Estimates for ideal, clean interfaces

1. rhombohedral Ba₃Nb₂O₈(011̄2) on an orthorhombic BaNb₂O₆(001) substrate: ML-r2SCAN+rVV10 ideal work of separation (W_sep) 1.72 J m-2
2. cubic Ta(111) on a hexagonal TiB₂(101̄2) substrate: ML-r2SCAN+rVV10 ideal work of separation (W_sep) 5.27 J m-2
3. orthorhombic Ru₅Si₃(010) on a hexagonal AuSn(101̄1) substrate: ML-r2SCAN+rVV10 ideal work of separation (W_sep) 2.73 J m-2
4. TaN(101̄0) (P6̄2m) on an orthorhombic NaMgF₃(001) substrate: ML-r2SCAN+rVV10 (remark: this method failed a lab check: work of separation) ideal work of separation (W_sep) 1.47 J m-2
5. hexagonal Ti₂AlN(0001) on a monoclinic Ta₆S(100) substrate: ML-r2SCAN+rVV10 ideal work of separation (W_sep) 4.09 J m-2
6. Ir(111) on SiC(10−10) (4H structure): ML-r2SCAN+rVV10 (remark: this method failed its lab check) separation work 3.53 J m-2
7. cubic NiSi₂(111) on a tetragonal MgGeP₂(110) substrate: ML-r2SCAN+rVV10 (remark: this method failed a lab check: work of separation) ideal work of separation (W_sep) 1.28 J m-2
8. cubic LaRh₂(111) on a monoclinic Nb₆C₅(111̄) substrate: ML-r2SCAN+rVV10 ideal work of separation (W_sep) 3.15 J m-2